Estimates from a network trained on simulations for known or invented materials:

crystal & space group & system & method & barrier height for migration [eV] \\
\hline
Ge$_{2}$MgO$_{5}$ & No. 2 & Mg vacancy diffusion, ion charge: 2, path: the easiest & ML-r2SCAN on a learned potential's paths & 2.7 \\
PtRu$_{2}$ & No. 162 & Pt vacancy diffusion, path: the easiest & ML-r2SCAN on a learned potential's paths & 1.9 \\
COSr$_{3}$ & No. 221 & O vacancy diffusion, path: the easiest & ML-r2SCAN+rVV10 on a learned potential's paths & 2.7 \\
CN$_{7}$Si$_{8}$ & No. 225 & N vacancy diffusion, path: the easiest & ML-r2SCAN on a learned potential's paths & 3.5 \\
HfN$_{2}$TeTh & No. 11 & Th vacancy diffusion, ion charge: 3, path: the easiest & ML-HSE06 on a learned potential's paths & 2.5 \\
HfO2 & Pca21 & O migration by the vacancy mechanism, charge: -2, path: the easiest & ML-r2SCAN on a learned potential's paths & 0.6 \\
O$_{6}$PtTeZn & No. 149 & interstitial O diffusion, ion charge: -2, path: the easiest & ML-HSE06 on a learned potential's paths & 1.0 \\
HgMg$_{7}$Te$_{8}$ & No. 216 & Mg vacancy diffusion, ion charge: 2, path: the easiest & ML-r2SCAN+rVV10 on a learned potential's paths & 0.8 \\
BiMgY & No. 189 & interstitial Bi diffusion, path: the easiest & ML-r2SCAN on a learned potential's paths & 0.7 \\
As$_{3}$In$_{3}$TeZn & No. 160 & interstitial In diffusion, ion charge: 2, path: the easiest & ML-HSE06 on a learned potential's paths & 0.7 \\
wurtz-stannite CdLi$_{2}$S$_{4}$Si & - & Li vacancy diffusion, ion charge: 1, path: the easiest & ML-HSE06 on a learned potential's paths & 0.6 \\
Mg4Be3AlGaS10 & C2/m & Mg migration by the vacancy mechanism, charge: 3, path: the easiest & ML-r2SCAN on a learned potential's paths & 0.9 \\
AgNi$_{2}$Sc$_{5}$ & No. 140 & interstitial Ni diffusion, path: the easiest & ML-r2SCAN on a learned potential's paths & 0.7 \\
In$_{6}$O$_{12}$Te & No. 148 & O vacancy diffusion, ion charge: -2, path: the easiest & ML-r2SCAN on a learned potential's paths & 1.0 \\
O$_{21}$Si$_{8}$Sr$_{5}$ & No. 15 & Sr vacancy diffusion, ion charge: 2, path: the easiest & ML-HSE06 on a learned potential's paths & 1.6 \\
Al$_{13}$Ir$_{4}$ & No. 12 & interstitial Al diffusion, path: the easiest & ML-r2SCAN on a learned potential's paths & 0.5 \\
CaCuF$_{4}$ & No. 140 & interstitial Ca diffusion, ion charge: 2, path: the easiest & ML-HSE06 on a learned potential's paths & 1.0 \\
LiNiSi$_{4}$ & No. 123 & interstitial Si diffusion, path: the easiest & ML-r2SCAN on a learned potential's paths & 0.6 \\
magnesium oxide & No. 186 & Mg vacancy diffusion, ion charge: 2, path: the easiest & ML-HSE06 on a learned potential's paths & 1.2 \\
ZnGa2SiP4 & I-42m & Zn migration by the vacancy mechanism, charge: 3, path: the easiest & ML-HSE06 on a learned potential's paths & 1.8 \\
Nb$_{2}$O$_{6}$V$_{2}$Zr & No. 63 & O vacancy diffusion, ion charge: -2, path: the easiest & ML-HSE06 on a learned potential's paths & 1.6 \\
CrSi$_{3}$ & No. 2 & Si vacancy diffusion, path: the easiest & ML-r2SCAN on a learned potential's paths & 0.5 \\
CsSiAsTe & P-1 & Si migration by the vacancy mechanism, charge: 3, path: the easiest & ML-HSE06 on a learned potential's paths & 0.7 \\